Machine-learning estimates, not calculations

{"compound": "Si2N2O", "space_group": "Cmc21", "system": "Mn on interstitial sites in the +1 charge state, orthorhombic", "method": "surrogate HSE06", "migration enthalpy [eV]": 0.3}
{"compound": "wurtzite AlN", "system": "Cd atom at an interstitial site in the 0 charge state", "method": "ML-r2SCAN", "migration energy [eV]": 0.55}
{"compound": "HfSiO4", "space_group": "I41/amd", "system": "substitutional Sb on the Hf site and a single Sr atom replacing Si on neighbouring sites", "method": "ML-predicted HSE06", "binding energy (positive if they attract) (Sb_Hf(-1) + Sr_Si(-2) → Sb_Hf–Sr_Si(-3)) [eV]": -0.09}
{"compound": "YOF", "system": "Be interstitial in charge state +2, rhombohedral", "method": "estimated r2SCAN", "diffusion barrier [eV]": 1.36}
{"compound": "cubic Y2O3", "space_group": "Ia-3", "system": "Mo in place of one Y atom next to Si substituting for Y", "method": "surrogate HSE06", "remark": "shallow levels aren't counted", "-2/-3 ionization level above the VBM [eV]": 5.53}
{"compound": "InGaZnO4", "space_group": "P2/m", "system": "Si_Zn substitution paired with Sn substituting for Ga, an ordered alloy", "method": "estimated HSE06", "neutral-state association energy [eV]": -0.59}
{"compound": "SiGe, ordered as zinc blende (the real alloy is random)", "system": "As on Si's site next to Pd on Si's site", "method": "ML-estimated HSE06", "binding energy (positive if they attract) (As_Si(+1) + Pd_Si(0) → As_Si–Pd_Si(+1)) [eV]": 0.11}
{"compound": "tetragonal SrTiO3", "system": "Si at a site normally held by O immediately neighbouring Mg on the Ti sublattice", "method": "ML-estimated HSE06", "fixed-charge binding energy for Mg_Ti(-2) + Si_O(-2) → Mg_Ti–Si_O(-4) [eV]": -0.35}